Estimates, from a fitted model

Sm0.2Pr0.8MnO3 is associated with an ML-estimated highest phonon frequency of 610 cm⁻¹.